Estimates, from a fitted model

# ML-estimated dielectric constant; ML-estimated volume per atom [Å³ per atom]; ML-estimated bandgap [eV]
strontium tantalum niobium oxide (Sr5Ta1.8Nb2.2O15), 36, 13.4, 4.05
Mg0.6SiNi1.4O4, 7.5, 9.8, 4.60
BaZr(AsO4)2, 13, 15.6, 4.77
Ba2Mn0.016ScNbRu0.004O6.06, 41, 13.9, 3.28
Ca2CuO2I2, 9, 22, 1.90
Ca0.3F2Sr0.7, 7.2, 15.3, 10.74
calcium fluoride (Ca0.06F0.94), 3.2, 15.6, 4.97
CuWSe4, 13, 22, 0.89